These calculated values have been blurred a little, so none is exact.

Density functional theory with approximate HSE06 (Ansatz, on a learned potential's structure, coarse mesh) puts the mean segregation energy ΔE_seg per point defect for Cu Σ11(113) GB + V_Cu (tight site, 2× cell) at about 0.1 eV.
For the mean segregation energy ΔE_seg per point defect for the O-doped Ru (10-12) GB (interstitial site 2), the approximate r²SCAN value is -1.70 eV.
Going by approximate r²SCAN, the mean segregation energy ΔE_seg per point defect for a Σ27(115) CSL boundary in copper with interstitial S in void 1 and S substituted for the loosely packed Cu atom in the 2-fold cell should be about -0.94 eV.
With the approximate HSE06 (Ansatz, on a learned potential's structure, mesh ang: 32) functional, the mean segregation energy ΔE_seg per point defect for a Σ27(115) grain boundary in Cu with O at interstitial site 1 works out to -0.99 eV.
The mean segregation energy ΔE_seg per point defect for the C-doped Ru (11-23) GB (interstitial site 2), according to approximate r2SCAN (Ansatz, on a learned potential's structure, mesh ang: 32), is about -1.3 eV.
